Machine-learning estimates, not calculations

{"compound": "Im-3m Nb(110) on Pnma Ca3AsN(100)", "method": "ML-predicted r²SCAN+rVV10", "remark": "this method failed a lab check: work of separation", "work of separation [J/m²]": 1.5}